Neural-network predictions

non-crystalline Ge0.06Si0.42Se0.52 by ML-r²SCAN+rVV10 (remark: a learned potential made the glass) → Young's modulus 27 GPa
amorphous Zr64Hf16Al12Si8 oxynitride with 56% N by ML-r²SCAN+rVV10 (remark: a learned potential made the glass) → Young's modulus 155 GPa